Estimates from a network trained on simulations for real and hypothetical materials (not simulated directly)

Be5PtTe6 (P41212) by ML-HSE06 → high-frequency dielectric constant ε∞ 7.77
(110)-oriented Fe2HfSb surface (Fm-3m) by ML-r2SCAN+rVV10 → electron work function 4.28 eV